Values estimated by a neural network for possibly hypothetical materials:

ML-r²SCAN predicts that Y$_{8}$IrZn$_{2}$ (space group No. 49) has a predicted band gap of 0.00 eV.
ML-r²SCAN with HSE06's shift gives glassy 47WO$_{3}$·38SiO$_{2}$·15TiO$_{2}$ (remark: a learned potential made the glass; this method failed a lab check) a predicted Tauc gap of 4.23 eV.
ML-r²SCAN with HSE06 band edges gives the $\mathrm{F_{S}}$ defect in BaPd$_{2}$S$_{4}$ (space group No. 11) (remark: further charges may be stable) a transition level above valence band (0/-1) of 0.86 eV.
ML-r²SCAN gives a Fe$_{6}$CoSi(11$\bar{2}$3) slab (space group No. 160) a surface energy of 2.51 J/m2.